Compound  Space group  Case  Functional  Remark  Result
Ba2LuO3Br  P4/nmm, no. 129  -  ML-DFT (r2SCAN)  -  effective hole mass 1.83 m_0
CoAl (110) bonded to Li3PO4 (110)  -  -  ML-r2SCAN+rVV10 with HSE06 band edges  -  Φ_Bn 4.60 eV
As2O3  Pccn, no. 56  B on the As site  ML-DD-RSH-CAM  further charges may be stable  acceptor ionization energy (0/−) 3.83 eV
CuSnO3  Ibca  -  ML-r2SCAN+rVV10  -  effective hole mass 6.2 m_0
intermetallic La17Ca  Cmmm, no. 65  -  ML-DFT (r2SCAN)  -  plasma frequency ω_p 2.49 eV
RbIn(SO4)2  C2/m, no. 12  -  ML-DFT (r2SCAN)  -  effective hole mass 4.1 m_0
Ti2CCl2/ML BiOI contact  -  -  ML-r2SCAN+rVV10  -  unrelaxed work of separation W_sep 0.23 J/m2
Zn0.375Cd0.625Se/Hg0.0625Zn0.9375Se on GaAs(001)  -  -  ML-HSE06+SOC  this method failed a lab check  band offset CBM(Hg0.0625Zn0.9375Se) − CBM(Zn0.375Cd0.625Se) 0.44 eV
ZnTe (110) [F-43m]/Ga2O3 (100) [C2/m] stack  -  -  ML-r2SCAN+rVV10  this method failed a lab check  work of separation 0.24 J/m2
AlTaWO7 (aluminum tantalum tungsten oxide)  P21, no. 4  -  ML-r2SCAN+rVV10  -  electron band mass 1.42 m_0
Sr2LaAlO5 (strontium lanthanum aluminum oxide)  C2, no. 5  (2 2 -1) face  ML-DFT (r2SCAN)  -  specific surface energy 1.12 J/m2
Zn2Ca(PO4)2  P-1, no. 2  -  ML-r2SCAN+U  without LO-TO splitting  maximum zone-center phonon frequency (no LO-TO splitting) 1154 cm^-1